The numbers that follow are not calculations or measurements: all are machine-learned estimates of what the specified method would give. Some random noise has been added.

Property: interface segregation energy (lowest-energy interface site minus semiconductor bulk site); system: substitutional N at the interface that Si(001) forms with AuSn (remark: an idealized interface); estimated r2SCAN value: -1.52 eV.
For Ta occupying one Si site and a substitutional Sn atom on neighbouring sites in Si, the estimated HSE06 pairing energy (isolated neutral defects minus neutral pair, positive if bound) is about 0.7 eV.
This section concerns interstitial Co held at a cluster of one Ga substituted next to a vacancy in germanium, whose sequential binding energy (energy with which the preformed neutral cluster holds one further neutral interstitial) in estimated HSE06 is 3.0 eV.
For the complex formed when the Co interstitial joins the Te2V cluster in Si (Fd-3m), the attachment energy (one extra neutral interstitial joining a neutral cluster, positive if bound) at the estimated HSE06 level of theory is 2.3 eV.
For an extra Zr atom between lattice sites at the Zr6FeAl2/Si(001) interface (remark: an idealized interface), the segregation energy (best interface site versus semiconductor bulk, negative values favour pile-up) at the estimated r2SCAN level of theory is -3.0 eV.
System: an interstitial Ti atom at the boundary between Ge(001) and a film of LaSi (remark: an idealized interface); functional: estimated r2SCAN; best-site segregation energy: -3.01 eV.
For substitutional Ru and a single Pd atom replacing Ge on neighbouring sites in germanium, estimated HSE06 gives the pair binding energy (energy of the isolated neutral defects minus that of the neutral pair) as about 0.2 eV.
Note on Zn(0001) on V-ended V3Si(111) (A15 structure) with 10.6 S atoms per square nanometre where the two meet (remark: this method has passed no lab check, and failed one on pairs that react): work of separation (relaxed, with the impurity staying on whichever surface gives the lower energy) with estimated r2SCAN+rVV10 is about 0.9 J/m2.
Note on the Sr_Si substitutional defect adjacent to Au occupying one Si site in silicon (remark: all defects neutral): binding energy with estimated HSE06 is 1.5 eV.
Note on the Al3Sc(111)/SiO2(001) (α-cristobalite structure) boundary decorated with B impurities at 6.3e14 cm⁻² (remark: this method failed a lab check: a work of adhesion's change between two substrates): work of separation with estimated r2SCAN+rVV10 is 1.40 J/m².
With exchange and correlation described by estimated HSE06, the pair binding energy (energy of the isolated neutral defects minus that of the neutral pair) for SiGe, ordered as zinc blende (the real alloy is random) containing Co substituting for Ge and a single Ba atom replacing Si as nearest neighbours is about 1.63 eV.
The neutral-pair binding energy (positive when the pair is more stable than its separate neutral parts) for the H_i defect and As substituting for Ge on neighbouring sites in germanium, according to estimated HSE06, is about 0.6 eV.
